Surrogate-model predictions

| Compound | Space group | System | Functional | Remark | Result |
|---|---|---|---|---|---|
| zinc-blende ZnSe | F-43m | F interstitial adjacent to Ti at a site normally held by Zn | ML-estimated HSE06 | - | E_B (neutral) 2.01 eV |
| bixbyite In2O3 | Ia-3 | extra Cu atom between lattice sites directly beside Ti occupying one In site | ML-predicted HSE06 | - | fixed-charge binding energy (q = +2) -0.08 eV |
| zinc-blende AlAs | - | one Cr atom in an interstitial position immediately neighbouring the K_i defect | ML-predicted HSE06 | - | binding energy at E_F = mid-gap -0.09 eV |
| fluorite CaF2 | - | silver substituting for calcium paired with silicon on the calcium site | ML-HSE06 | - | pair binding energy (Ag_Ca(+1) + Si_Ca(+2) → Ag_Ca–Si_Ca(+3)) 0.14 eV |
| monoclinic HfO2 | P21/c | single C interstitial immediately neighbouring S substituting for O | ML-estimated HSE06 | shallow levels aren't counted | energy of the +2/0 transition above the valence band top 2.97 eV |
| beta-Ga2O3 | C2/m | As on Ga's site next to S on O's site | ML-HSE06 | shallow levels aren't counted | ε(+6/+4) above the valence band maximum 0.72 eV |
| wurtzite GaN | P63mc | niobium replacing a gallium atom next to a carbon interstitial | ML-predicted HSE06 | shallow levels aren't counted | +1/0 charge-state transition energy above the VBM 2.42 eV |
| low quartz (SiO2) | - | nearest-neighbour configuration of the Se_O substitutional defect and substitutional S on the O site | ML-predicted HSE06 | - | Fermi-level-dependent binding energy at the conduction band's bottom 0.14 eV |
| wurtzite ZnO | P63mc | first-neighbour pair formed by the Al_Zn substitutional defect and C occupying one O site | ML-predicted HSE06 | - | binding energy with pair and constituents neutral 1.22 eV |
| cassiterite (SnO2) | - | nearest-neighbor pair of Cl on the O site and C substituting for O | estimated HSE06 | - | neutral-state association energy 1.45 eV |
| zinc-blende GaAs | F-43m | O occupying one As site and O occupying one As site on neighbouring sites | ML-estimated HSE06 | - | binding energy (positive if they attract) (Fermi level at mid-gap) 0.56 eV |
| diamond-cubic Ge | Fd-3m | zinc on the germanium site next to an oxygen atom at an interstitial site | ML-predicted HSE06 | shallow levels aren't counted | 0/-1 thermodynamic level (from VBM) 0.08 eV |